ML estimates (not first-principles results):

RaNb2O6 (P-31m), (0001) surface | ML-r2SCAN | surface energy 0.64 J/m2
SiGe (110) contacted by ScNi | ML-r2SCAN | interface energy -0.57 J/m²
non-crystalline 47.3ZnO-45.2SnO2-7.5Al2O3 (mol%) | ML-r2SCAN (remark: a learned potential made the glass) | static dielectric constant 13.7
monolayer ZrNCl on NiSi2(111) | ML-r2SCAN+rVV10 with HSE06 band edges (remark: this method failed a lab check) | electron barrier 0.25 eV
Sn3Ca2Se8 (P1) | ML-r2SCAN0 | electronic permittivity 6.61
Fe (110) deposited on ZrSiO4 (100) (zircon structure) | ML-r2SCAN+rVV10 with HSE06 band edges | electron barrier 1.98 eV
interface of Sr0.5Pb0.5Zr0.75Ti0.25O3 with PbZrxTi1−xO3 (x = 0.5), coherently strained to (001)-oriented Ba0.5Pb0.5ZrO3 | an ML model of a dielectric-dependent hybrid + spin-orbit coupling (remark: this method failed a lab check) | hole barrier from the first layer into the second -0.10 eV
W2Se3O (P-6m2), O–Se exchange defect, charge: 0 | ML-r2SCAN+rVV10 | energy to exchange two nearby atoms 0.16 eV
H26RuC22IN4O2 (P1) | ML-r2SCAN+rVV10 | hole mass 20.7 m_e
non-crystalline 51.6La2O3-25.8SrO-9.7Al2O3-12.9HfO2 (mol%) | ML-r2SCAN (remark: a learned potential made the glass) | static dielectric constant 22.0
AsS4 (I-42d) | ML-HSE06 | estimated band gap 2.73 eV
UGeSe4 (P2/m) | ML-r2SCAN+rVV10 | plasma frequency 1.39 eV